Surrogate-model predictions for materials that may not exist.

## hexagonal CaLaPt8Ga2 in P6/mmm, hexagonal
ML-r²SCAN results
reflectivity for light of wavelength 550 nm: 59.4 %

## W2AlGe3 in P4mm
ML-r²SCAN results
reflectivity for light of wavelength 550 nm: 46.9 %

## trigonal Ba3SrHf3Ag5Pd12 in P3, trigonal
ML-r²SCAN results
reflectivity for light of wavelength 550 nm: 46.4 %

## tetragonal MnAl5 in I4/m, tetragonal
ML-r²SCAN results
reflectivity for light of wavelength 550 nm: 66.8 %

## rhombohedral YScIr3Au in R-3m, rhombohedral
ML-r²SCAN results
reflectivity for light of wavelength 550 nm: 61.3 %

## orthorhombic PrSi in Cmcm, orthorhombic
ML-r²SCAN results
reflectivity for light of wavelength 550 nm: 43.9 %

## rhombohedral MgTi3Ir4 in R-3m, rhombohedral
ML-r²SCAN results
reflectivity for light of wavelength 550 nm: 50.9 %

## orthorhombic Mg2Zr2Ti8Nb2Co3Pt in Cmm2, orthorhombic
ML-r²SCAN results
reflectivity for light of wavelength 550 nm: 58.0 %

## ZnNi4Pd4Rh in Cmmm
ML-r²SCAN results
reflectivity for light of wavelength 550 nm: 67.1 %

## tetragonal La2SrMg in P4mm, tetragonal
ML-r²SCAN results
reflectivity for light of wavelength 550 nm: 64.9 %

## cubic Hf2Zn7GaFe7Ni7Sn7 in F-43m, cubic
ML-r²SCAN results
reflectivity for light of wavelength 550 nm: 50.5 %

## La4Y8Se3S6 in I-42m
ML-r²SCAN results
reflectivity for light of wavelength 550 nm: 45.4 %